Estimates, from a fitted model

ML-estimated band gap energy [electron volts]:
SmEr0.8In0.2SSeO (P4/nmm) = 2.02
VFeTe₂O₈ = 2.09
AgHg₂AlSe₄ (No. 82) = 0.97
Na₃SI = 3.24
MnTlGaTeS2 = 1.85
Cs₂W₂O₇ (No. 14) = 3.65
Fe₀.₀₄₂₅Mg₀.₁₂₇₅ZrSe₂ = 0.94
HoP₀.₅₆As₃.₄₄HO₁₂ = 5.02
CsGaS₁.₈₉Se₀.₁₁ (No. 166) = 3.36
Zn1.06Cu1.863Si0.1Ag0.207Ge0.86Se4 = 1.44
GeS0.03Se1.97 = 2.36
Ba₂TiAl₂WO₁₀ = 3.42
Ir₀.₆₇S₁.₂O₀.₈ = 1.61
ZnIn2Se3Te = 1.72
Sr₂BaO₂Cl₂ = 5.26
FeCu₂SiSe₄ = 1.79
YCrP4 = 0.40
Te0.7Mo0.3O3 = 2.93
Os₀.₉₉Ir₀.₀₁AsS = 1.31
CsPdI₃ = 1.26
Sn₀.₉₁₂Ge₀.₀₃₈In₀.₀₄Ga₀.₀₄Te = 0.34
CaTi₀.₉₉Si₀.₀₁O₃ = 3.34
Na3PrCd15P12 = 1.04
Li₀.₃Cs₀.₇BrO₃ = 5.53